# Approximate values from a learned model (not calculations)

When a cubic GeTe(100)/BaSe(100) stack is calculated with ML-r²SCAN+rVV10 with HSE06 band edges, the VBO (GeTe − BaSe) is 1.73 eV. We ran ML-r²SCAN+rVV10 on Tc₂Zn₂GeO₇F₈ (Pmn2₁) and found that its hole effective mass mh* is 7.0 m0. We ran ML-r²SCAN+rVV10 on Os₅Sb₂ (Cmcm) and found that its incompressibility is 129 GPa. We ran ML-HSE06+SOC on the Si₀.₅₃₁₂₅Ge₀.₄₆₈₇₅/Al₀.₅₆₂₅Ga₀.₄₃₇₅As heterojunction, strained to Si (110) (remark: this method failed a lab check) and found that its VBO (Si₀.₅₃₁₂₅Ge₀.₄₆₈₇₅ − Al₀.₅₆₂₅Ga₀.₄₃₇₅As) is 0.35 eV. We ran ML-r²SCAN+rVV10 on Fm-3m Ca(111) on P4/nmm BaHfN2(001) (remark: this method failed a lab check) and found that its work of interfacial separation is 0.67 J/m2. We ran ML-r²SCAN on amorphous SiO2/HfO2 with an oxide layer of 75% Nd and 25% Zr (remark: a learned potential made the glass; this method failed a lab check; the HfO2 is largely crystalline) and found that its ΔVT is -0.464 V. When an amorphous SiO₂–HfO₂ dielectric stack incorporating a layer of Ta–Sn–O with cation fractions of 75% Ta and 25% Sn is calculated with ML-r²SCAN (remark: a learned potential made the glass; this method failed a lab check; the HfO2 is largely crystalline), the ΔVT is -0.218 V. We ran ML-r²SCAN+rVV10 on TiN(001) on top of SrO-terminated SrTiO₃(001) (cubic perovskite structure) (remark: this method failed a lab check) and found that its work of separation (WoS) is 0.78 J/m2. When Au(111) on WO3(010) (monoclinic tungsten trioxide structure) is calculated with ML-r²SCAN+rVV10 with HSE06 band edges, the electron injection barrier is 0.19 eV. When the InAs₀.₉₃₇₅Sb₀.₀₆₂₅/In₀.₆₂₅Ga₀.₃₇₅As₀.₈₁₂₅Sb₀.₁₈₇₅ heterojunction, strained to GaSb (001) is calculated with ML-HSE06+SOC (remark: this method failed a lab check), the VBO (InAs₀.₉₃₇₅Sb₀.₀₆₂₅ − In₀.₆₂₅Ga₀.₃₇₅As₀.₈₁₂₅Sb₀.₁₈₇₅) is -0.16 eV. We ran ML-HSE06 on ScGeAsO₆ (112̄2) (P312) (from the bulk band edges) and found that its ionisation energy is 9.02 eV. We ran ML-r²SCAN+rVV10 with HSE06 band edges on an YN(100)/cubic ZnS(111)A stack and found that its VBO (YN − ZnS) is 0.65 eV. When ZnMg₂P₂ (P3m1) is calculated with ML-r²SCAN, the r2SCAN-BTE orientationally averaged lattice thermal conductivity at 300 K in the isotopically pure limit is 2.27 W/mK. We ran ML-r²SCAN on a-Nb-B-Si-N (39 at.% B, 13 at.% Si and 9 at.% N, balance Nb) (remark: a learned potential made the glass; the modulus is about 15% above a fully relaxed glass's) and found that its Young's modulus (Y) is 237 GPa. We ran ML-r²SCAN on a Re₃Cu/a-HfO₂ gate stack, interfacial oxygen 2 nm⁻² (remark: a learned potential made the glass; this method failed a lab check) and found that its Φm,eff is 4.40 eV. When Zn₇K₄As₇ (Cmcm) is calculated with ML-HSE06, the predicted energy band gap is 0.00 eV.